crystal  symmetry  method  remark  highest-frequency Γ mode without LO–TO splitting [cm⁻¹]
ZnH$_{32}$C$_{29}$N$_8$O$_{10}$  Cm  ML-r2SCAN+rVV10  without LO-TO splitting  3534
Bi$_3$AuSe$_2$  P$\bar{3}$m1  ML-DFT (r2SCAN)  without LO-TO splitting  147
Cs$_2$PbCdF$_6$  Fm$\bar{3}$m  ML-DFT (r2SCAN)  without LO-TO splitting  427
CaGd$_2$ZnO$_5$  Pnma  ML-DFT (r2SCAN)  without LO-TO splitting  615
LaZn$_2$As$_2$  P$\bar{3}$m1  ML-DFT (r2SCAN)  without LO-TO splitting  191
SrMgGeSe$_4$  C2/c  ML-r2SCAN+rVV10  without LO-TO splitting  321
InGaO$_3$  Pna2$_1$  ML-r2SCANh  without LO-TO splitting  748
Mg$_4$Nb$_2$O$_9$  P$\bar{3}$c1  ML-DFT (r2SCAN)  without LO-TO splitting  799
Zn$_2$Sc$_3$CrSe$_8$  R$\bar{3}$m  ML-DFT (r2SCAN)  without LO-TO splitting  301
AgIO$_4$  I4$_1$/a  ML-DFT-PBEsol  without LO-TO splitting  770
Zn$_3$Fe$_2$GeS$_8$  P3  ML-DFT (r2SCAN)  without LO-TO splitting  400
ZnZrTa$_2$O$_8$  C2/c  ML-DFT (r2SCAN)  without LO-TO splitting  849
CsCoBr$_3$  P6$_3$/mmc  ML-r2SCAN+U  without LO-TO splitting  219
Tm$_2$O$_2$Se  P$\bar{3}$m1  ML-DFT (r2SCAN)  without LO-TO splitting  473
K$_2$NiMn(AsO$_4$)$_2$  Pmc2$_1$  ML-r2SCAN+U  without LO-TO splitting  902
ZnCa$_4$O$_5$  I4/m  ML-DFT (r2SCAN)  without LO-TO splitting  491